ML estimates for real and hypothetical materials.

1. Mo(110) [Im-3m] contact to BeF2(10-11) [P3121]: ML-r2SCAN+rVV10 with HSE06 band edges (remark: this method failed a lab check) electron barrier 3.58 eV
2. Zr(0001) [P63/mmc] contact to ZrO2(001) [P42/nmc]: ML-r2SCAN+rVV10 with HSE06 band edges (remark: this method failed a lab check) electron barrier 0.82 eV
3. NbN(100) [Fm-3m] contact to In4Se3(010) [Pnnm]: ML-r2SCAN+rVV10 with HSE06 band edges (remark: this method failed a lab check) electron barrier -0.12 eV
4. Pd(100) [Fm-3m] contact to Al4C3(0001) [R-3m]: ML-r2SCAN+rVV10 with HSE06 band edges (remark: this method failed a lab check) electron barrier 1.07 eV
5. Ni2In3(10-10) [P-3m1] contact to YCuS2(100) [Pnma]: ML-r2SCAN+rVV10 with HSE06 band edges (remark: this method failed a lab check) electron barrier 0.93 eV
6. Fm-3m Cu(110) on Fm-3m CeO2(110): ML-r2SCAN+rVV10 with HSE06 band edges (remark: this method failed a lab check) electron barrier 0.73 eV
7. ScAl3(111) [Pm-3m] contact to Ba4Sb2O(001) [I4/mmm]: ML-r2SCAN+rVV10 with HSE06 band edges (remark: this method failed a lab check) electron barrier 0.19 eV
8. NiMnSb(111) [F-43m] contact to MoTe2(0001) [P63/mmc]: ML-r2SCAN+rVV10 with HSE06 band edges (remark: this method failed a lab check) electron barrier 0.34 eV
9. P-31c Ti3O(0001) on Pm-3m Ca3PN(110): ML-r2SCAN+rVV10 with HSE06 band edges (remark: this method failed a lab check) electron barrier 0.77 eV
10. FePt(100) [P4/mmm] contact to SnSe(010) [Cmcm]: ML-r2SCAN+rVV10 with HSE06 band edges (remark: this method failed a lab check) electron barrier -0.01 eV
11. Hf5Si3(10-10) [P63/mcm] contact to GeTe(111) [Fm-3m]: ML-r2SCAN+rVV10 with HSE06 band edges (remark: this method failed a lab check) electron barrier 0.17 eV
12. V(110) [Im-3m] contact to CdSnP2(110) [I-42d]: ML-r2SCAN+rVV10 with HSE06 band edges (remark: this method failed a lab check) electron barrier 0.16 eV
13. MoO2(100) [P42/mnm] contact to Ag2O3(010) [Fdd2]: ML-r2SCAN+rVV10 with HSE06 band edges (remark: this method failed a lab check) electron barrier 0.28 eV
14. Ti3B4(001) [Immm] contact to K3Sb(10-10) [P63/mmc]: ML-r2SCAN+rVV10 with HSE06 band edges (remark: this method failed a lab check) electron barrier -0.35 eV
15. I41/amd Sn(101) on Pnma SrHfO3(010): ML-r2SCAN+rVV10 with HSE06 band edges (remark: this method failed a lab check) electron barrier 2.08 eV
16. Pbam Y4C5(010) on Fdd2 TiP2S6(110): ML-r2SCAN+rVV10 with HSE06 band edges (remark: this method failed a lab check) electron barrier 0.43 eV